Surrogate-model predictions for possibly hypothetical materials (not simulated directly):

compound & functional & remark & valence band discontinuity ΔEv (positive if higher in LaGaO₃) [eV] \\
\hline
LaGaO3/PbHf0.5Ti0.5O3 on NaTaO3(001) & an ML model of a dielectric-dependent hybrid+SOC & this method failed a lab check & -1.2 \\